Formula & Space group & Case & Method & Surface energy σ [J/m^2] \\
\hline
orthorhombic CoUS$_{3}$(101) & Pnma & - & ML-r2SCAN+rVV10 & 0.88 \\
HfTi5N3 & Cmmm & (021) surface & ML-r2SCAN & 2.48 \\
orthorhombic Sr$_{2}$Pd(100) & Pnma & - & ML-r2SCAN & 0.47 \\
orthorhombic Ag2HgGeO4 & Fmm2 & (0 1 0) slab & ML-r2SCAN & 0.49 \\